| Compound | Theory | Remark | ΔE$_v$ (film relative to the substrate) [eV] |
|---|---|---|---|
| cobalt(II) fluoride (100) (P4$_2$/mnm)/tricalcium tungstate (010) (P2$_1$/c) interface | ML-r²SCAN+rVV10 with HSE06 band edges | - | 0.63 |
| copper gallium diselenide (101) (I$\bar{4}$2d)/LiTa$_3$O$_8$(110) (C2/c) interface | ML-r²SCAN+rVV10 with HSE06 band edges | - | 3.83 |
| indium nitride (0001)A (P6$_3$mc)/gallium arsenide (110) (F$\bar{4}$3m) interface | ML-r²SCAN+rVV10 with HSE06 band edges | - | -0.79 |
| iron diarsenide (101) (Pnnm)/Ba$_3$P$_2$O$_8$(0001) (R$\bar{3}$m) interface | ML-r²SCAN+rVV10 with HSE06 band edges | - | 1.60 |
| strontium selenide (100) (Fm$\bar{3}$m)/germanium telluride (110) (Fm$\bar{3}$m) interface | ML-r²SCAN+rVV10 with HSE06 band edges | - | -1.29 |
| silicon carbide (110) (F$\bar{4}$3m)/tin(111) (Fd$\bar{3}$m) interface | ML-r²SCAN+rVV10 with HSE06 band edges | - | -1.57 |
| InGaSb$_2$(001) (P$\bar{4}$m2) [zincblende (100)]/SnF$_3$(100) (Fm$\bar{3}$m) interface | ML-r²SCAN+rVV10 with HSE06 band edges | - | 3.41 |
| Pm-3m Ca3SnO(110) on R-3c TeO3(0001) | ML-r²SCAN+rVV10 with HSE06 band edges | - | 3.48 |
| zirconium disulfide (0001) (P$\bar{3}$m1)/K$_2$PtS$_2$(011) (Immm) interface | ML-r²SCAN+rVV10 with HSE06 band edges | - | -0.90 |
| potassium zinc fluoride (100) (Pm$\bar{3}$m)/barium zinc fluoride (010) (Cmc2$_1$) interface | ML-r²SCAN+rVV10 with HSE06 band edges | - | 0.86 |
| Ca$_3$PN(110) (Pm$\bar{3}$m)/boron arsenide (110) (F$\bar{4}$3m) interface | ML-r²SCAN+rVV10 with HSE06 band edges | - | 0.81 |
| P63/mmc WSe2(0001) on F-43m BeSe(110) | ML-r²SCAN+rVV10 with HSE06 band edges | - | 1.32 |
| P-3m1 SrMg2Sb2(0001) on F-43m InP(110), fit 2 | ML-r²SCAN+rVV10 with HSE06 band edges | - | 0.51 |
| lithium iodide (100) (Fm$\bar{3}$m)/rubidium hexachlorotellurate (100) (Fm$\bar{3}$m) interface | ML-r²SCAN+rVV10 with HSE06 band edges | - | 0.52 |
| strontium zirconate (010) (Pnma)/cadmium silicon arsenide (110) (I$\bar{4}$2d) interface | ML-r²SCAN+rVV10 with HSE06 band edges | - | -2.82 |
| HoNiSb(110) (F$\bar{4}$3m)/titanium nickel tin (110) (F$\bar{4}$3m) interface | ML-r²SCAN+rVV10 with HSE06 band edges | 4f levels left out | 0.29 |
| silver orthosilicate (111) (P4$_2$/n)/hafnium oxide (100) (Pca2$_1$) interface | ML-r²SCAN+rVV10 with HSE06 band edges | - | 1.59 |
| aluminum titanate (010) (Cmcm)/yttrium oxyfluoride (0001) (R$\bar{3}$m) interface | ML-r²SCAN+rVV10 with HSE06 band edges | - | -0.50 |
| Pmn21 Cu2ZnSiS4(010) on P42/nmc HfO2(101) | ML-r²SCAN+rVV10 with HSE06 band edges | - | 2.86 |
| zirconia(100) (P4$_2$/nmc)/molybdenum diselenide (0001) (P6$_3$/mmc) interface | ML-r²SCAN+rVV10 with HSE06 band edges | - | -1.57 |
| SiGe(110) (F$\bar{4}$3m)/strontium tungstate (001) (I4$_1$/a) interface | ML-r²SCAN+rVV10 with HSE06 band edges | - | 4.68 |
| Ibam SiS2(010) on Fm-3m LiF(100) | ML-r²SCAN+rVV10 with HSE06 band edges | - | 2.63 |
| copper vanadium selenide (110) (P$\bar{4}$3m)/La$_3$TaO$_7$(100) (Cmcm) interface | ML-r²SCAN+rVV10 with HSE06 band edges | - | 1.42 |
| Cccm SrGa2Te4(010) on C2/c Ta2O5(110) | ML-r²SCAN+rVV10 with HSE06 band edges | - | 2.88 |
| calcium zirconate (010) (Pnma)/Sr$_3$BiN(100) (Pm$\bar{3}$m) interface, coincidence cell 3 | ML-r²SCAN+rVV10 with HSE06 band edges | - | -3.91 |
| strontium metaniobate (101) (P2$_1$/c)/GeAsSe(001) (Pnna) interface | ML-r²SCAN+rVV10 with HSE06 band edges | - | -1.62 |
| barium oxide (100) (Fm$\bar{3}$m)/strontium tungstate (001) (I4$_1$/a) interface | ML-r²SCAN+rVV10 with HSE06 band edges | - | 2.81 |
| zinc telluride (110) (F$\bar{4}$3m)/GeAsSe(001) (Pnna) interface | ML-r²SCAN+rVV10 with HSE06 band edges | - | 0.68 |
| Na$_2$PtO$_2$(011) (Immm)/zinc gallate (110) (Fd$\bar{3}$m) interface | ML-r²SCAN+rVV10 with HSE06 band edges | - | 2.74 |
| MgMoN$_2$(0001) (P6$_3$/mmc)/zinc oxide (11$\bar{2}$0) (P6$_3$mc) interface, coincidence cell 2 | ML-r²SCAN+rVV10 with HSE06 band edges | - | 2.83 |
| zinc telluride (110) (F$\bar{4}$3m)/lead iodide (0001) (P6$_3$mc) interface | ML-r²SCAN+rVV10 with HSE06 band edges | - | 1.19 |
| P-3m1 Sm2O2S(0001) on R-3m RbHoSe2(0001) | ML-r²SCAN+rVV10 with HSE06 band edges | 4f levels left out | -3.56 |